All results below come from a machine-learned surrogate that estimates what the named method would give; none is a calculation or measurement. Some random noise has been added.

System: bismuth occupying one Si site at the interface that SiGe(110) forms with LaGe (remark: an idealized interface); functional: ML-r²SCAN; dopant segregation energy (best interface site relative to the semiconductor interior, negative if the interface is preferred): -1.8 eV.
Result for interstitial ruthenium sitting between the Zr₅Ge₃ (Mn5Si3 type) film and the Si(001) surface (remark: an idealized interface), ML-r²SCAN level, solute segregation energy (energy with the dopant at its preferred interface site less that with it in the semiconductor): -2.5 eV.
For one lithium atom in an interstitial position located at the Si(001)/Nb₃Rh (relaxed from COD 1538197) boundary (remark: an idealized interface), the dopant segregation energy (positive if the dopant prefers the semiconductor interior to every interface site) at the ML-r²SCAN level of theory is about -0.82 eV.
In the case of antimony on a host lattice site at the In/Ge(110) interface (remark: an idealized interface), the interfacial segregation energy from ML-r²SCAN is about -1.3 eV.
We consider an interface between Na and Si(001) containing an interstitial copper atom (remark: an idealized interface), for which the ML-r²SCAN segregation energy is about -0.8 eV.
When a single indium atom replacing Si at the interface of SiGe(110) with an overlayer of Mo₃Ge (A15) (remark: an idealized interface) is treated with ML-r²SCAN, the segregation energy per atom (most stable interface position minus a position inside the semiconductor) is -1.0 eV.
Next is one bismuth atom in place of a host Si atom at the interface of Ti₃Ga on Si(111) (remark: an idealized interface), where ML-r²SCAN puts the dopant segregation energy (best interface site relative to the semiconductor interior, negative if the interface is preferred) at about -1.3 eV.
Next is an extra chromium atom between lattice sites sitting between the Ni₃B (relaxed from COD 8102955) film and the Si(110) surface (remark: an idealized interface), where ML-r²SCAN puts the interfacial segregation energy at -2.1 eV.
With exchange and correlation described by ML-r²SCAN, the minimum segregation energy (interface minus semiconductor interior, at the most favourable site) for antimony on a host lattice site at the YGe (CrB type)/Si(111) interface (remark: an idealized interface) is about -0.83 eV.
ML-r²SCAN puts the segregation energy (energy change on moving the dopant from inside the semiconductor to its most stable interface site) for an extra zirconium atom between lattice sites where ZrGe meets SiGe(001) (remark: an idealized interface) at -2.9 eV.
Our ML-r²SCAN estimate of the interface segregation energy (referenced to the dopant inside the semiconductor, negative if the best interface site attracts it) for an interface between Ta₂AlC and Si(001) containing substitutional arsenic on the Si site (remark: an idealized interface) is -0.9 eV.
If ML-r²SCAN is used for aluminum at an interstitial site at an interface site in the amorphous Ta₀.₇La₀.₃O₂.₂/Si(001) stack (remark: an idealized interface; a learned potential made the glass), the resulting segregation energy (energy change on moving the dopant from inside the semiconductor to its most stable interface site) is about -2.8 eV.
If ML-r²SCAN is used for the Zr_i defect at the TiSi₂/Ge(001) interface (remark: an idealized interface), the resulting segregation energy (best interface site versus semiconductor bulk, negative values favour pile-up) is -2.8 eV.
